Ca5Nb4O15 in P-3m1, no. 164 by ML-DFT-r2SCAN => m_dh* 5.4 m0
Cs4Mo2Nb2O8S10Sn in Pca2_1, no. 29 by ML-r²SCAN+rVV10 => m_dh* 7.5 m0
Cu6GeO10Ti in P-43m, no. 215 by ML-DFT-r2SCAN => m_dh* 8.3 m0
Ba3InRuIrO9 in P63mc by ML-DFT-r2SCAN => m_dh* 8.8 m0